Q: What does an ML model of a dielectric-dependent hybrid with spin–orbit coupling give for SrSnO3/Ba0.5Sr0.5Zr0.5Ge0.5O3 on NdGaO3(001) (remark: this method failed a lab check)?
A: The barrier height for holes going from the first layer to the second layer is -0.38 eV.

Task: estimate the ML-r2SCAN+rVV10 result for Bi₃Se₄(0001) on c-BN(100) (remark: this method failed a lab check).
Answer: W_sep 0.66 J m-2

Q: What does ML-HSE06 with spin–orbit coupling give for a Ge₀.₉₀₆₂₅Si₀.₀₉₃₇₅/Ge₀.₈₄₃₇₅Si₀.₁₅₆₂₅ heterostructure, coherently strained to (110)-oriented GaAs (remark: this method failed a lab check)?
A: The barrier height for holes going from the first layer to the second layer is 0.04 eV.

Q: What does ML-r2SCAN+rVV10 with HSE06 band edges give for 1L-ZrS₃ supported on Bi(01-12) (remark: this method failed a lab check)?
A: The electron barrier height is 0.11 eV.